Surrogate-model predictions

crystal  space group  system  functional  remark  result
zinc-blende BN  -  pair made of a vanadium interstitial and rhenium on the boron site  ML-estimated hybrid DFT (HSE06)  shallow levels aren't counted  (+4/+3) CTL above the VBM 1.15 eV
AlN  -  pair made of phosphorus on the aluminum site and arsenic on the nitrogen site  estimated hybrid DFT (HSE06)  shallow levels aren't counted  (0/−2) CTL above the VBM 4.86 eV
anatase (TiO₂)  -  pair made of a nickel interstitial and aluminum on the titanium site  ML-predicted hybrid DFT (HSE06)  shallow levels aren't counted  (+2/+1) CTL above the VBM 0.61 eV
hexagonal GeO₂  -  pair made of a beryllium interstitial and nitrogen on the oxygen site  estimated hybrid DFT (HSE06)  shallow levels aren't counted  (+2/+1) CTL above the VBM 0.74 eV
zinc-blende GaAs  F-43m  Cl on As's site next to interstitial F  surrogate hybrid DFT (HSE06)  shallow levels aren't counted  (+1/−1) CTL above the VBM 1.28 eV
ZrHfO₄  Pc  pair made of an oxygen vacancy and indium on the hafnium site, an ordered alloy  ML-estimated hybrid DFT (HSE06)  shallow levels aren't counted  (−1/−2) CTL above the VBM 5.18 eV
m-HfO₂  -  pair made of titanium on the hafnium site and beryllium on the hafnium site  estimated hybrid DFT (HSE06)  shallow levels aren't counted  (+2/+1) CTL above the VBM 0.31 eV
ZnO  -  pair made of sulfur on the oxygen site and calcium on the zinc site  surrogate hybrid DFT (HSE06)  shallow levels aren't counted  (+2/0) CTL above the VBM 0.27 eV